{"formula": "Fm-3m TiN(100) on P63/mcm Hf5Si3(10-10)", "xc": "ML-r2SCAN+rVV10", "remark": "this method failed a lab check", "work of separation [J m-2]": 2.85}
{"formula": "cubic V₃Sn (100) on body-centered cubic Ra (100), coincidence cell 3", "xc": "ML-r2SCAN+rVV10", "remark": "this method failed a lab check", "work of separation [J m-2]": 1.40}
{"formula": "Pnma SrNbO3(010) on I-42d AgInS2(110)", "xc": "ML-r2SCAN+rVV10", "remark": "this method failed a lab check", "work of separation [J m-2]": 1.45}
{"formula": "Fm-3m Rb2S(111) on P-3m1 CaMg2Bi2(0001)", "xc": "ML-r2SCAN+rVV10", "remark": "this method failed a lab check", "work of separation [J m-2]": 0.48}
{"formula": "R-3m RbSmS2(0001) on I4/m Hf5Te4(100)", "xc": "ML-r2SCAN+rVV10", "remark": "this method failed a lab check", "work of separation [J m-2]": 0.21}
{"formula": "hexagonal YSF (101̄0) on cubic AlAs (110)", "xc": "ML-r2SCAN+rVV10", "remark": "this method failed a lab check", "work of separation [J m-2]": 0.75}
{"formula": "P63/mmc C(0001) on Fm-3m SrO(100)", "xc": "ML-r2SCAN+rVV10", "remark": "this method failed a lab check", "work of separation [J m-2]": 0.38}
{"formula": "tetragonal TaMoN (001) on hexagonal InGaO₃ (0001)", "xc": "ML-r2SCAN+rVV10", "remark": "this method failed a lab check", "work of separation [J m-2]": 1.86}